At the ML-DFT (r2SCAN) level, a solid solution of lanthanum in silver at a temperature of 800 K shows a free energy of grain boundary segregation of -0.9 eV. According to ML-DFT (r2SCAN), cubic C4NbZr3 (Pm-3m) has an electron-phonon resistivity at 300 K of 24 μΩ cm. At the ML-HSE06 + SOC level, the silicon/GaAs0.6875P0.3125 heterojunction grown on In0.25Ga0.75As(001) (remark: this method failed a lab check) shows a conduction band step from Si to GaAs0.6875P0.3125 of 0.7 eV. According to ML-hybrid DFT (HSE06), the orthorhombic Ba2F8Zr(100) surface (Pnma) (from the bulk band edges) has a VBM depth below vacuum of 9.1 eV. At the ML-r2SCAN+rVV10 level, monoclinic As2CdGe2MgP2 (C2) (temperature: 300) shows an average lattice thermal conductivity κ_L at 300 K without isotope scattering (Boltzmann transport equation, r2SCAN) of 10 W/(m K). According to ML-DFT (r2SCAN), cubic Mn3Zr (Fm-3m) has a plasma frequency of 4.0 eV. At the ML-r2SCAN+rVV10 level, Nb-terminated aluminium diboride-structured niobium diboride (0001) with a silver(111) overlayer (remark: this method failed a lab check) shows a work of separation (WoS) of 3.3 J/m^2. At the ML-r2SCAN+rVV10 level, monoclinic O3Th (P2_1/m) (remark: without LO-TO splitting) shows a top zone-centre optical mode of 988 cm-1. According to ML-r2SCAN+rVV10, HfTi7AgN7 (Cm) has a ΔH_f of -1.8 eV atom⁻¹. At the ML-r2SCAN+rVV10 with HSE06 band edges level, BiAlO3(11-20) with an YCuO2(11-22) overlayer shows a valence band step from BiAlO3 to YCuO2 of 1.3 eV. According to ML-DFT (r2SCAN), BaHo2O4 (Pnma) has a hole effective mass m_h* of 3.0 m0. At the ML-DFT (r2SCAN) level, Mn15Ga6Co2Ni21 (Fm-3m) shows a bulk elastic modulus of 166 GPa.